Estimated by a model fitted to DFT

* AlTi4N3(0001) [P63/mmc] on a RhSi(100) [P213] substrate: estimated r2SCAN+rVV10 interface separation energy 4.53 J/m2
* YPd3(100) [Pm-3m] on a CuAl(11-2) [C2/m] substrate: estimated r2SCAN+rVV10 interface separation energy 3.63 J/m2
* AlSb(100) [F-43m] on a FeSi(100) [P213] substrate: estimated r2SCAN+rVV10 interface separation energy 2.23 J/m2
* Cr2AlC(0001) [P63/mmc] on a Pt(100) [Fm-3m] substrate: estimated r2SCAN+rVV10 interface separation energy 5.94 J/m2
* LaZn(100) [Pm-3m] on a VIr3(110) [Pm-3m] substrate: estimated r2SCAN+rVV10 interface separation energy 4.48 J/m2
* GeO2(101) [P42/mnm] on a GeS(100) [Pnma] substrate: estimated r2SCAN+rVV10 interface separation energy 0.35 J/m2
* LiPb(11-20) [R-3m] on a NiAl(110) [Pm-3m] substrate: estimated r2SCAN+rVV10 interface separation energy 1.52 J/m2
* P-3m1 Ni2In3(10-10) on Pm-3m TbHg(110): estimated r2SCAN+rVV10 interface separation energy 2.36 J/m2
* FeSe2(101) [Pnnm] on a TiNiSn(110) [F-43m] substrate: estimated r2SCAN+rVV10 interface separation energy 2.36 J/m2
* Ru(0001) [P63/mmc] on a LaZn5(0001) [P6/mmm] substrate: estimated r2SCAN+rVV10 interface separation energy 4.11 J/m2
* LaS(100) [Fm-3m] on a Pt(100) [Fm-3m] substrate: estimated r2SCAN+rVV10 interface separation energy 3.27 J/m2
* Gd3BiO3(001) [C2/m] on a ThO2(111) [Fm-3m] substrate: estimated r2SCAN+rVV10 interface separation energy 0.95 J/m2
* PbTe(111) [Fm-3m] on a ZnS(111)A [F-43m] substrate: estimated r2SCAN+rVV10 interface separation energy 0.45 J/m2
* ScRh3(111) [Pm-3m] on a Ta(111) [Im-3m] substrate: estimated r2SCAN+rVV10 interface separation energy 4.93 J/m2
* P213 PdGa(100) on Fm-3m ZrN(100): estimated r2SCAN+rVV10 interface separation energy 1.97 J/m2
* ScS(100) [Fm-3m] on an AlGaAs2(100) [P-4m2] [zincblende (110)] substrate: estimated r2SCAN+rVV10 (remark: this method failed a lab check: work of separation) interface separation energy 0.73 J/m2
* FeAl3Si2(001) [Pbcn] on an Al(100) [Fm-3m] substrate: estimated r2SCAN+rVV10 interface separation energy 2.03 J/m2
* Pm-3n Nb3Pt(110) on Fm-3m Pd(111): estimated r2SCAN+rVV10 interface separation energy 5.05 J/m2
* PtSn(10-10) [P63/mmc] on a TaNi3(010) [Pmmn] substrate: estimated r2SCAN+rVV10 interface separation energy 3.23 J/m2
* Pm-3m HfRu(100) on Fm-3m CdF2(111): estimated r2SCAN+rVV10 (remark: this method failed a lab check: work of separation) interface separation energy 3.04 J/m2
* YSi2(11-20) [P6/mmm] on a Mo3Si(111) [Pm-3n] substrate: estimated r2SCAN+rVV10 interface separation energy 3.73 J/m2
* AlB2(0001) [P6/mmm] on a Cu2CdGeTe4(001) [I-42m] substrate: estimated r2SCAN+rVV10 (remark: this method failed a lab check: work of separation) interface separation energy 0.89 J/m2
* HgIn(01-12) [R-3m] on a GaSe(0001) [P-6m2] substrate: estimated r2SCAN+rVV10 (remark: this method failed a lab check: work of separation) interface separation energy 0.36 J/m2
* Pb(100) [Fm-3m] on a TiAl3(001) [I4/mmm] substrate: estimated r2SCAN+rVV10 interface separation energy 1.79 J/m2
* Ti3Se4(10-10) [P63/m] on a DyH2(110) [Fm-3m] substrate: estimated r2SCAN+rVV10 interface separation energy 1.63 J/m2
* Fm-3m InTe(111) on Pm-3m FeNi3(111): estimated r2SCAN+rVV10 interface separation energy 2 J/m2
* MoC(10-10) [P-6m2] on an Ag2SO4(111) [Fddd] substrate: estimated r2SCAN+rVV10 (remark: this method failed a lab check: work of separation) interface separation energy 1.35 J/m2
* NaH(100) [Fm-3m] on an In2Ge2O7(111) [C2/m] substrate: estimated r2SCAN+rVV10 interface separation energy 1.17 J/m2
* PtCoO2(0001) [R-3m] on an InP(111)B [F-43m] substrate: estimated r2SCAN+rVV10 (remark: this method failed a lab check: work of separation) interface separation energy 4.05 J/m2
* LaCd(100) [Pm-3m] on a Pd4Se(001) [P-421c] substrate: estimated r2SCAN+rVV10 interface separation energy 4.22 J/m2
* AlF3(10-14) [R-3c] on a SiO2(100) [P41212] substrate: estimated r2SCAN+rVV10 interface separation energy 2.48 J/m2
* SrGa4(112) [I4/mmm] on a DyCl3(001) [Cmcm] substrate: estimated r2SCAN+rVV10 (remark: this method failed a lab check: work of separation) interface separation energy 0.47 J/m2